# Neural-network predictions (not first-principles results)

ML-r2SCAN+rVV10 predicts that Sb6Bi2Te3S [C2/m] has a ΔE$_f$ of -0.1 eV per atom.

ML-r2SCAN gives the (111) surface of BaPdPtBiIn [P4/nmm] an electron work function of 3.5 eV.

ML-r2SCAN gives Si$_{0.61}$Al$_{0.34}$Y$_{0.05}$O$_{0.96}$N$_{0.56}$ glass (remark: a learned potential made the glass) a predicted electronic gap counting tail states of 3.5 eV.

ML-r2SCAN with HSE06 band edges predicts that Au on Ag's site in AgHg2GaS4 [I-42m] (in the growth that favours it most) (remark: further charges may be stable) has a midgap formation energy of 0.1 eV.

ML-r2SCAN+rVV10 gives Ti2MoS4 [C2/m] a modulus of rigidity (G) of 66 GPa.

ML-r2SCAN predicts that cubic VZn [Pm$\bar{3}$m, cubic] has a predicted band-gap energy of 0.0 eV.

ML-r2SCAN gives orthorhombic Sc$_6$Ni$_2$Sn [Immm, orthorhombic] a compression modulus of 78 GPa.

ML-r2SCAN+rVV10 with HSE06 band edges gives hexagonal Nb$_2$GaC(0001) on a trigonal SrMg$_2$Sb$_2$(0001) substrate (remark: this method failed a lab check) an E$_c$ − E$_F$ at the interface of 0.1 eV.